crystal & symmetry & case & functional & remark & result \\
\hline
Mg$_{2}$Zn$_{3}$O$_{8}$ & C2/m & - & ML-r²SCAN+U shifted to the HSE06 gap & - & direct absorption edge (α = 1 μm⁻¹) 3.77 eV \\
Nb2Pd3Se8 & Pbam & interstitial Se, in the growth that favours it most & ML-r²SCAN with HSE06 band edges & further charges may be stable & formation energy in the +2 charge state with the Fermi level at the valence band maximum 0.81 eV \\